Approximate values: calculated results with some random noise added.

Evaluating the metastable donor level (+1/0) above Ev for O_{i}–Hf_{La} in A-La2O3 with approximate DFT (r2SCAN) gives about 1.5 eV.
This section concerns Sn on Hf's site next to Sn on Hf's site in monoclinic HfO2 (P21/c), whose metastable double acceptor level (-1/-2) above Ev in approximate DFT (r2SCAN) is 3.60 eV.
When H_{i}–Va_{C} in 3C-SiC (#216) (remark: the atom fills the vacancy) is treated with approximate DFT (r2SCAN), the metastable triple donor level (+3/+2) above Ev is about 0.23 eV.
For reference, the approximate DFT (r2SCAN) metastable double acceptor level (-1/-2) above Ev for Ga on Zr's site next to Ge on Zr's site in monoclinic ZrO2 (P21/c) is about 3.65 eV.
For H_{i}–Ge_{Si} in Si, we find the approximate DFT (r2SCAN) metastable donor level (+1/0) above Ev to be about 0.72 eV.
For Al on B's site next to N on B's site in h-BN (P63/mmc) (remark: some electrons of Al_B–N_B(-2) may be the host's own; the host may rearrange around Al_B–N_B(-2)), we find the approximate hybrid DFT (HSE06) metastable double acceptor level (-1/-2) above Ev to be 4.86 eV.
Modelling Va_{Se}–Al_{Zn} in ZnSe with approximate hybrid DFT (HSE06), one finds that the metastable triple donor level (+3/+2) above Ev is about 0.64 eV.
The predicted metastable double acceptor level (-1/-2) above Ev for Sr_{Hf}–N_{O} in m-HfO2, using approximate hybrid DFT (HSE06), is about 2.77 eV.
The short answer is that the approximate DFT (r2SCAN) metastable acceptor level (0/-1) above Ev for Si on Ge's site next to interstitial H in alpha-quartz GeO2 (P3121) (remark: the host may rearrange around Si_Ge–H_i(-1)) is 3.22 eV.
We report the approximate hybrid DFT (HSE06) metastable acceptor level (0/-1) above Ev for Ge on Y's site next to a vacancy of O in cubic Y2O3 (Ia-3) as 3.99 eV.
